Rough figures, taken from calculations and perturbed at random.

Our approximate r2SCAN meta-GGA estimate of the lowest energy found at a separation of 5.91 Å relative to the nearest-neighbor pair (charge state 0) for the Si_In–Cd_In complex in InP (indium(III) phosphide) is about 0.3 eV.
Next is indium sitting on aluminum or gallium sites where the AlAs layer meets the underlying GaAs(001) (2D concentration of 0.78×10¹⁴ atoms per cm²), where approximate r2SCAN meta-GGA puts the change in the band offsets of AlAs relative to GaAs at about 0.0 eV.
At the approximate HSE06 hybrid DFT level, the metastable (0/+) charge transition level below the CBM for the N_i–C_i complex in 4H-silicon carbide is about 0.19 eV.
For the interface between CrHf and amorphous SiO2 (remark: a learned potential made the glass), the approximate r2SCAN meta-GGA W_sep (unrelaxed) is about 2.3 J m⁻².
Approximate HSE06 hybrid DFT dopant energy difference (Si0.5Ge0.5 interior minus Si interior) for B in place of Ge or Si at the interface of Si0.5Ge0.5 on Si(110) (1.19×10¹⁴ per cm²) (remark: the alloy is an ordered stand-in): -0.3 eV.
What does approximate r2SCAN meta-GGA give for the vacancy–solute binding energy (positive values indicate attraction) of vacancy-assisted diffusion of substitutional Zn on Au sites in Au (gold)? 0.02 eV.
In the approximate r2SCAN meta-GGA description of the H_i–Al_Si complex in zircon (ZrSiO4), the binding energy of the complex (Al_Si (q = -1) + H_i (q = -1) ⇌ (Al_Si–H_i) (q = -2), energy cost of separating the pair) is about -0.31 eV.
With approximate r2SCAN meta-GGA, the (+/4+) charge transition level above the VBM for the N_O–Ga_Zn complex in InGaZnO4 (IGZO) (No. 10, compositionally ordered alloy) (remark: Ga_Zn–N_O(+4) may not be converged) is -0.21 eV.
In the case of Ge on C's site next to P on C's site in C (Fd-3m) (remark: at or just beyond a band edge in HSE06), the (-/0) charge transition level above the VBM from approximate r2SCAN meta-GGA is 4.76 eV.
Modelling the heterojunction formed by Si0.5Ge0.5 on (001)-oriented Ge (remark: the alloy is an ordered stand-in) with approximate r2SCAN meta-GGA, one finds that the band offset VBM(Si0.5Ge0.5) − VBM(Ge) is about -0.04 eV.
